Surrogate-model predictions

* rutile germanium dioxide (space group P42/mnm, tetragonal), Mn_i-Sb_Ge: ML-hybrid DFT (HSE06) (remark: shallow levels aren't counted) charge-state transition level (3+/4+) referenced to the VBM 0.74 eV
* beta-silicon nitride, Zr_Si-P_N: ML-hybrid DFT (HSE06) (remark: shallow levels aren't counted) charge-state transition level (-/0) referenced to the VBM 4.13 eV
* rhombohedral perovskite lanthanum aluminate, Cu_i-N_O: ML-estimated hybrid DFT (HSE06) (remark: shallow levels aren't counted) charge-state transition level (+/2+) referenced to the VBM 1.51 eV
* hexagonal lanthanum oxide (space group P-3m1, trigonal), Sc_La-In_La: surrogate hybrid DFT (HSE06) (remark: shallow levels aren't counted) charge-state transition level (0/+) referenced to the VBM 0.6 eV
* polar orthorhombic hafnium oxide (space group Pca21, orthorhombic), O_i-W_Hf: surrogate hybrid DFT (HSE06) (remark: shallow levels aren't counted) charge-state transition level (8-/6-) referenced to the VBM 5.83 eV
* w-aluminum nitride, Sr_Al-S_N: ML-estimated hybrid DFT (HSE06) (remark: shallow levels aren't counted) charge-state transition level (0/+) referenced to the VBM 0.88 eV
* bixbyite indium oxide, Te_O-Na_In: surrogate hybrid DFT (HSE06) (remark: shallow levels aren't counted) charge-state transition level (0/2+) referenced to the VBM 1.74 eV
* ceria (CeO2), Si_Ce-N_O: ML-estimated hybrid DFT (HSE06) (remark: shallow levels aren't counted) charge-state transition level (3+/4+) referenced to the VBM 1.56 eV
* monoclinic gallium oxide, Ti_Ga-Mo_Ga: estimated hybrid DFT (HSE06) (remark: shallow levels aren't counted) charge-state transition level (0/+) referenced to the VBM 3.53 eV
* periclase (magnesium oxide), Zr_Mg-Hf_Mg: estimated hybrid DFT (HSE06) (remark: shallow levels aren't counted) charge-state transition level (-/0) referenced to the VBM 6.43 eV
* m-zirconia, Cu_i-Al_Zr: surrogate hybrid DFT (HSE06) (remark: shallow levels aren't counted) charge-state transition level (2-/0) referenced to the VBM 4.89 eV
* alpha-Al2O3 (space group R-3c), Te on O's site next to interstitial F: surrogate hybrid DFT (HSE06) (remark: shallow levels aren't counted) charge-state transition level (+/2+) referenced to the VBM 1.52 eV
* 4H-silicon carbide (space group P63mc, hexagonal), N_Si-Al_Si: ML-hybrid DFT (HSE06) (remark: shallow levels aren't counted) charge-state transition level (2-/-) referenced to the VBM 2.96 eV
* alpha-quartz silica, Te_O-As_Si: ML-hybrid DFT (HSE06) (remark: shallow levels aren't counted) charge-state transition level (-/+) referenced to the VBM 4.37 eV
* wurtzite gallium nitride (space group P63mc, hexagonal), Si_N-O_N: estimated hybrid DFT (HSE06) (remark: shallow levels aren't counted) charge-state transition level (0/+) referenced to the VBM 1.08 eV
* cubic carbon (C) (space group Fd-3m, cubic), Ni_i-V_C: ML-hybrid DFT (HSE06) (remark: shallow levels aren't counted) charge-state transition level (0/+) referenced to the VBM 0.69 eV